A fitted model's guesses for materials that may not exist:

[ML-r2SCAN meta-GGA] amorphous silicon aluminum boron oxynitride (Si0.56Al0.24B0.2O1.407N0.248) (remark: a learned potential made the glass): low-frequency dielectric constant = 4.99
[ML-r2SCAN meta-GGA] amorphous Se0.4Sb0.36Te0.18As0.06 (remark: a learned potential made the glass): low-frequency dielectric constant = 33.3